Estimates, from a fitted model

For each compound: ML-estimated stiffness coefficient C11 [GPa]; ML-estimated highest optical mode frequency [cm⁻¹]
K0.95Rb0.05I | 27.1 109
Li₀.₈₁P₀.₁₉ | 67 421
BDyFe₂ | 211 577
S₇Si₂Tb₂ | 84 581
Fe₇.₆Pd₀.₄Mo | 230 318
Si0.79Sn0.21 (Fd-3m) | 134 488
ZrBr2.48Cl0.62 | 31.3 314
Au0.44Cu0.56 | 188 205
Hf₀.₃Ca₀.₇ | 44.5 176
Mg4Si2GeC | 141 584
Gd₀.₀₁Sm₀.₉₉ | 60 120
Al₀.₈Ni₅.₆₈₈Sn₀.₆₃₂W₀.₈₈ | 287 337
LiGdF₄ (gadolinium lithium fluoride) | 108 464
In₃SrTa (I4̄m2) | 104 182
Al₃Ba | 79 317
Ge₃La (Pm3̄m) | 104 198
Mg₀.₉₉Mn₀.₀₁O₂H₂ (P3̄m1) | 160 4004
Ce2P1.21C1.815 | 154 924
CsKF2 | 57 193
Ba3Y2Ti5O16 | 277 822
Pt₈Si | 352 267
Te₂Yb | 90 144
Zn₀.₉Mn₀.₁O₂H₂ (P3̄m1) | 70 3473
CuH2 | 94 1763
Ge₂MnRu₂ | 277 317
F₄MgNa₂ | 103 518
ScH₃ (scandium trihydride) | 178 1573
Al₀.₄₈Sc₀.₅₂N | 324 746
Be₂CdCl₂CuF₆ | 82 906
Pd₂O (palladium(I) oxide) | 208 505
Si₀.₉₅N₀.₀₅ | 155 631
Mg0.99Cu0.01O2H2 | 157 4112